crystal; functional; remark; result
a-S0.47Ge0.37Te0.16; ML-hybrid DFT (HSE06); a learned potential made the glass; predicted gap without tail states 2.03 eV
Ru2P contact to c-BN (110); ML-r2SCAN with HSE06 band edges; this method failed a lab check; electron barrier 3.02 eV
a-S0.64As0.17Sb0.13Te0.06; ML-r2SCAN+D3; a learned potential made the glass; formation energy -0.05 eV/atom
ZrGe contact to SiGe (001); ML-DFT (r2SCAN); -; interface energy 1.23 J/m²